| Compound | Symmetry | Method | Remark | Minimum lattice thermal conductivity [W m⁻¹ K⁻¹] |
|---|---|---|---|---|
| SrMgAu2Ge2 | P-3m1 | ML-r²SCAN | probably metallic, and in good metals electrons carry most of the heat | 0.553 |
| In5AuC2O13 | Aea2 | ML-r²SCAN | - | 1.11 |
| CaMg3Ge2 | #12 | ML-r²SCAN | probably metallic, and in good metals electrons carry most of the heat | 0.812 |
| YPd5Zn2 | #139 | ML-r²SCAN | probably metallic, and in good metals electrons carry most of the heat | 0.831 |
| Sr2Sn | #225 | ML-r²SCAN | - | 0.350 |
| BaLa2Y3Mg9Al4 | Amm2 | ML-r²SCAN | probably metallic, and in good metals electrons carry most of the heat | 0.671 |
| Sr2Al8Fe2Rh5 | #123 | ML-r²SCAN | probably metallic, and in good metals electrons carry most of the heat | 0.95 |
| La2RuIr3Ga4 | P-4m2 | ML-r²SCAN | probably metallic, and in good metals electrons carry most of the heat | 0.602 |
| YMnGaO5 | Pbam | ML-r²SCAN+U | - | 1.78 |
| Ca8Y16Mg6Sc2Cu | #187 | ML-r²SCAN | probably metallic, and in good metals electrons carry most of the heat | 0.517 |
| LaMg2CuB | Cmmm | ML-r²SCAN | probably metallic, and in good metals electrons carry most of the heat | 0.761 |
| SrBe3CoCuSb5 | #123 | ML-r²SCAN | probably metallic, and in good metals electrons carry most of the heat | 0.621 |
| Pr6AsCu2 | #71 | ML-r²SCAN | probably metallic, and in good metals electrons carry most of the heat | 0.383 |
| Ti2RhIn2 | #127 | ML-r²SCAN | probably metallic, and in good metals electrons carry most of the heat | 0.805 |
| CaIn4 | Imma | ML-r²SCAN | probably metallic, and in good metals electrons carry most of the heat | 0.342 |
| Ta2Fe3Sr2 | #160 | ML-r²SCAN | probably metallic, and in good metals electrons carry most of the heat | 0.508 |
| Na4Sr2Zr9Sn2Bi12Au9 | #11 | ML-r²SCAN | probably metallic, and in good metals electrons carry most of the heat | 0.423 |
| Cu3FeSe8 | #4 | ML-r²SCAN+U | probably metallic, and in good metals electrons carry most of the heat | 0.649 |
| Fe3Te8Ru3S8 | #6 | ML-r²SCAN | probably metallic, and in good metals electrons carry most of the heat | 0.667 |
| Pu2Sr3 | #220 | ML-r²SCAN | probably metallic, and in good metals electrons carry most of the heat | 0.259 |
| La2AgAu4Zn3 | #115 | ML-r²SCAN | probably metallic, and in good metals electrons carry most of the heat | 0.385 |
| Ac3La3Ga2Ni2Se14 | P2/m | ML-r²SCAN | - | 0.505 |
| Co2NiSi2 | #127 | ML-r²SCAN | probably metallic, and in good metals electrons carry most of the heat | 1.68 |
| TmAgZn | P-62m | ML-r²SCAN | probably metallic, and in good metals electrons carry most of the heat | 0.540 |